Formula, Symmetry, Method, Remark, Minimum lattice thermal conductivity [W/(m K)]
Ca₄Ni₂Zn₃, P2/m, ML-r2SCAN meta-GGA, "probably metallic, and in good metals electrons carry most of the heat", 0.618